Surrogate-model predictions

## cubic Mo3Si(111) on top of tetragonal WSi2(110)
estimated r²SCAN+rVV10 results
work of separation W_sep: 4.29 J/m2

## hexagonal NbAu2(11-20) on top of orthorhombic Ru5Si3(100)
estimated r²SCAN+rVV10 results
work of separation W_sep: 4 J/m2